{"compound": "a-Si27Sc3.8Al3.8O65.4", "method": "ML-HSE06", "remark": "a learned potential made the glass", "predicted gap with tail states [eV]": 5.9}
{"compound": "Cu4Na9Cs3S6O2", "space_group": "P21, no. 4", "system": "(012) surface plane", "method": "ML-r2SCAN", "surface energy [J/m²]": 0.3}
{"compound": "GdLaH2Se2", "space_group": "P-6m2, no. 187", "method": "ML-HSE06", "predicted band gap [eV]": 2.7}
{"compound": "KInSe2", "space_group": "I4/mcm", "system": "at 300 K", "method": "ML-r2SCAN", "isotopically pure lattice thermal conductivity [W/(m K)]": 2.0}
{"compound": "amorphous gallium-arsenic-tellurium (8 at.% Ga, 39 at.% As and 53 at.% Te)", "method": "an ML model of a learned potential", "density [g/cm³]": 5.3}
{"compound": "B4P3H24CN4", "space_group": "Cmmm", "method": "ML-r2SCAN+rVV10", "mean electron mass [electron masses]": 1.5}
{"compound": "Al2Ti3", "space_group": "R-3m, no. 166", "system": "(01-12) surface plane", "method": "ML-r2SCAN", "surface energy [J/m²]": 2.0}
{"compound": "junction between ZnS0.625Te0.375 and GaAs grown on AlAs(001)", "method": "ML-HSE06 + SOC", "remark": "this method failed a lab check", "electron barrier from the first layer into the second [eV]": -0.3}
{"compound": "InZnAsSe", "space_group": "R3m, no. 160", "system": "S interstitial defect", "method": "an ML model of the study of a defect (r2SCAN+rVV10, against HSE06's band edges)", "remark": "further charges may be stable", "defect's formation energy in mid-gap, under the growth that favours it [eV]": 2.2}
{"compound": "Ibam SiSe2(110) on I4/mmm Bi2O2Se(103), fit 3", "method": "ML-r2SCAN+rVV10 with HSE06 band edges", "valence offset (film less substrate) [eV]": -0.8}
{"compound": "Ba(110) on Li3PO4(110) (lithiophosphate structure)", "method": "ML-r2SCAN+rVV10", "remark": "this method failed a lab check", "work of separation [J/m²]": 0.4}
{"compound": "junction between BaHf0.25Ti0.75O3 and SrZr0.75Hf0.25O3 grown on Ca0.5Pb0.5Zr0.5Sn0.5O3(001)", "method": "an ML model of a dielectric-dependent hybrid + SOC", "remark": "this method failed a lab check", "hole barrier from the first layer into the second [eV]": 0.6}
{"compound": "PbSnO3/BaTiO3 on LaLuO3(001)", "method": "an ML model of a dielectric-dependent hybrid + SOC", "remark": "this method failed a lab check", "hole barrier from the first layer into the second [eV]": 0.1}
{"compound": "TaSnBaNaO6", "space_group": "P4/nmm, no. 129", "method": "ML-HSE06", "predicted band gap [eV]": 5.1}
{"compound": "cubic Ba2MgWO6(110) with a cubic ZnTe(110) overlayer, lattice match 2", "method": "ML-r2SCAN+rVV10", "remark": "this method failed a lab check", "work of separation [J/m²]": 0.5}
{"compound": "junction between GaAs0.9375P0.0625 and Al0.25Ga0.75P grown on Si(001)", "method": "ML-HSE06 + SOC", "remark": "this method failed a lab check", "hole barrier from the first layer into the second [eV]": 0.8}
{"compound": "scandium", "space_group": "Im-3m, no. 229", "system": "dilute Ag impurity", "method": "ML-r2SCAN", "heat of solution from its element [eV]": -0.3}
{"compound": "1L-h-BN on a ZrTe2 electrode", "method": "ML-r2SCAN+rVV10 with HSE06 band edges", "remark": "this method failed a lab check", "electron barrier [eV]": 3.9}
{"compound": "junction between SrHfO3 and LaAl0.25Y0.75O3 grown on BaHf0.5Ti0.5O3(001)", "method": "an ML model of a dielectric-dependent hybrid + SOC", "remark": "this method failed a lab check", "hole barrier from the first layer into the second [eV]": -0.5}
{"compound": "FeMgNa2F7 weberite", "method": "ML-HSE06", "electronic permittivity": 2.0}
{"compound": "Sr2BiScO6", "space_group": "P21/c", "system": "Li on Sr's site", "method": "ML-r2SCAN with HSE06 band edges", "remark": "further charges may be stable", "transition level above valence band (+1/0) [eV]": 0.8}
{"compound": "FeGeS", "space_group": "Pmn21, no. 31", "method": "ML-r2SCAN+rVV10", "remark": "without LO-TO splitting", "top optical phonon [cm⁻¹]": 427}
{"compound": "ScTa on ZrO2, interfacial oxygen 7 nm⁻²", "method": "ML-r2SCAN", "remark": "a learned potential made the glass", "unrelaxed work of separation [J/m²]": 3.8}
{"compound": "1L-SnO on an Au(110) electrode", "method": "ML-r2SCAN+rVV10 with HSE06 band edges", "remark": "this method failed a lab check", "electron barrier [eV]": 1.6}
{"compound": "Ru3Ir5Fe5In5Mg2", "space_group": "F-43m, no. 216", "method": "ML-r2SCAN", "bulk modulus [GPa]": 181}
{"compound": "In3Ga3As2Sb4", "space_group": "I-42d", "method": "ML-r2SCAN", "energy of formation [eV per atom]": -0.3}
{"compound": "crystalline Au3V on HfO2", "method": "ML-r2SCAN", "remark": "a learned potential made the glass; this method failed a lab check", "effective work function [eV]": 4.5}
{"compound": "LaTcO5", "space_group": "P4/nmm", "system": "Tc vacancy, in the growth that favours it most", "method": "ML-r2SCAN with HSE06 band edges", "remark": "further charges may be stable", "formation energy with Fermi level in mid gap [eV]": 5.0}
{"compound": "CrNaRb2O4", "space_group": "P21, no. 4", "method": "ML-r2SCAN", "electronic permittivity by r2SCAN": 3.1}
{"compound": "Pb2SnNa2O5", "space_group": "I41/a, no. 88", "method": "ML-r2SCANh", "electronic permittivity": 4.2}
{"compound": "FeMnLi3O6", "space_group": "C2, no. 5", "system": "Li–Mn exchange defect, charge: 0", "method": "ML-r2SCAN+U", "energy to exchange two nearby atoms [eV]": 1.4}
{"compound": "Ni2YAsN", "space_group": "Cmcm, no. 63", "system": "(001) surface plane", "method": "ML-PBEsol", "work function [eV]": 3.8}